Predictions of a model fitted to DFT for materials that may not exist (not first-principles results)

[ML-DFT-r2SCAN] Sc2GaSi3 (P6/mmm, hexagonal): plasma frequency ω_p = 4.46 eV